Predictions of a model fitted to DFT for materials that may not exist (not first-principles results)

compound & space group & case & theory & remark & result \\
\hline
tetragonal BiZnCa$_2$N & P4/mmm & - & ML-r²SCAN & - & shear modulus 45.8 GPa \\
monoclinic TaSi$_3$Ni$_3$ & Pm & - & ML-r2SCAN, quasi-harmonic to first order & - & mean linear thermal expansion at 300 K by r2SCAN 9.0 10⁻⁶/K \\
amorphous 35La$_2$O$_3$-33Y$_2$O$_3$-32Al$_2$O$_3$ (mol%) & - & - & an ML model of a learned potential & - & density 4.95 g/cm³ \\
Mg(NH2)F & Pmm2 & - & ML-r²SCAN & without LO-TO splitting & highest zone-center phonon frequency 3573 cm⁻¹ \\
monolayer ZrS3 on CuZn(110) & - & - & ML-r2SCAN+rVV10 & - & unrelaxed work of separation 0.69 J/m² \\
tetragonal Ru$_2$SrSi$_2$ & I4/mmm & (103) face & ML-r²SCAN & - & adsorption energy of OOH by r2SCAN 2.16 eV \\
triclinic SrBaBr$_2$Cl$_2$ & P$\bar{1}$ & - & ML-r²SCAN & - & mean electron effective mass 0.65 electron masses \\
cubic ZrOS (110)/trigonal Ge$_2$As$_2$Te$_5$ (0001) & - & - & ML-r2SCAN+rVV10 with HSE06 band edges & - & valence offset (film less substrate) -1.84 eV \\
tetragonal Cu$_2$La$_3$O$_4$Te$_2$ & I4/mmm & - & ML-r²SCAN & - & bulk modulus 70 GPa \\
rhombohedral Al$_9$Mg$_2$La & R$\bar{3}$m & - & ML-r²SCAN & - & plasma frequency 5.16 eV \\
Ca3Fe3Ge2MoF20 & P-1 & - & ML-r2SCAN+U+rVV10 and HSE06 & - & electronic permittivity 2.37 \\
tetragonal Al$_2$AgPS$_2$ & I$\bar{4}$m2 & - & ML-r2SCAN+rVV10 & - & mean lattice thermal conductivity with one isotope of each element at 300 K by the Boltzmann equation in r2SCAN 2.81 W/(m K) \\